bilayer SeP2S6
functional: ML-r²SCAN+rVV10
remark: this method failed a lab check
W_sep: 0.24 J m⁻²